Estimated by a model fitted to DFT

formula; method; remark; separation work [J m⁻²]
tetragonal Pt₃Ge(112)/cubic ZnAl₂O₄(110) interface; ML-r²SCAN+rVV10; this method failed a lab check: work of separation; 1.5
MgCu2-type HfMo₂(111)/orthorhombic GdAlO₃(110) interface; ML-r²SCAN+rVV10; this method failed a lab check: work of separation; 2.7
P-6m2 MoP(0001) on Fm-3m TiN(100); ML-r²SCAN+rVV10; -; 3.2
orthorhombic perovskite SrNbO₃(010)/face-centered cubic Pb(111) interface; ML-r²SCAN+rVV10; -; 1
A15 Cr₃Si(110)/cubic CoSi(110) interface; ML-r²SCAN+rVV10; -; 5.6
cation-ordered rock-salt Li₃NbO₄(100)/SnSe(010) (Cmcm) interface; ML-r²SCAN+rVV10; -; 0.4
hexagonal Tm(0001)/rhombohedral RbHoS₂(0001) interface; ML-r²SCAN+rVV10; this method failed a lab check: work of separation; 0.3
Pm-3m MgAg(110) on Fm-3m Na2Se(111); ML-r²SCAN+rVV10; this method failed a lab check: work of separation; 0.4
cubic SrTl(110)/orthorhombic Ru₅Si₃(110) interface; ML-r²SCAN+rVV10; -; 2.5
hexagonal Re(0001)/cubic CdS(111)A interface; ML-r²SCAN+rVV10; this method failed a lab check: work of separation; 2.2
P6/mmm YbSi2(11-20) on F-43m InP(111)B; ML-r²SCAN+rVV10; this method failed a lab check: work of separation; 1.4
P63/mmc Ti3AlC2(0001) on P63/mmc Hf(10-10); ML-r²SCAN+rVV10; -; 3.8